Note: every value here is a machine-learned estimate of the named method's result; none was calculated or measured. Some random noise has been added.

Here the work of separation (relaxed, with the impurity staying on whichever surface gives the lower energy) for a film of In (101) on MgF2 (110) with S at an areal density of 2.0 nm^-2 at the interface (remark: not checked against measurements) is given by estimated r2SCAN as 0.44 J/m2.
Using estimated r2SCAN, we find that the impurity-modified work of separation for the Bi (0001)/Ti-terminated TiB2 (0001) boundary decorated with S at 1.71 monolayer coverage (remark: not checked against measurements) is 0.3 J/m2.
For Rh (001) deposited over 9.8 atoms/nm² of S on CaTiO3 (100) (remark: this method failed a lab check: a work of adhesion's change between two substrates), we find the estimated r²SCAN+rVV10 relaxed adhesion energy (work per area to split the interface, minimized over which surface keeps the impurity) to be 0.6 J/m2.
Using estimated r2SCAN, we find that the relaxed work of adhesion for ZrSiO4 (101) covered first with C impurities at 8.5e14 cm⁻² and then with Ni (111) (remark: not checked against measurements) is about 1.0 J/m2.
The estimated r²SCAN+rVV10 impurity-modified work of separation for an interface holding Cl at 3/4 monolayer coverage between AgMg (110) and N-terminated Ta2N (11-21) (remark: this method has passed no lab check, and failed one on pairs that react) is 0.6 J/m2.
The separation energy per unit area (after relaxation, impurity kept on the side that minimizes the energy) for Sr (111) deposited over S at 1.29 monolayer coverage on W-terminated WC (0001) (remark: this method has passed no lab check, and failed one on pairs that react), according to estimated r²SCAN+rVV10, is 1.1 J/m2.
The value we adopt for the estimated r²SCAN+rVV10 work of separation (relaxed, with the impurity staying on whichever surface gives the lower energy) of In (101) on CoSi2 (110) with 0.50 ML of H where the two meet (remark: this method has passed no lab check, and failed one on pairs that react) is 1.3 J/m2.
In the estimated r²SCAN+rVV10 description of a film of Ce (111) on MoB (110) with O at a dose of 1.2e15 cm^-2 at the interface (remark: this method has passed no lab check, and failed one on pairs that react), the relaxed work of adhesion is about 0.7 J/m2.
Estimated r²SCAN+rVV10 puts the relaxed separation work for the interface between Au (111) and LiTaO3 (10-10) containing a sheet density of 1.1e15 S atoms per cm² (remark: this method failed a lab check: a work of adhesion's change between two substrates) at 0.5 J/m2.
Going by estimated r2SCAN, the relaxed film-substrate work of separation for the Nb (110)/YB-terminated YB2 (11-21) boundary decorated with a sheet density of 1.1e15 N atoms per cm² (remark: not checked against measurements) should be 2.47 J/m2.
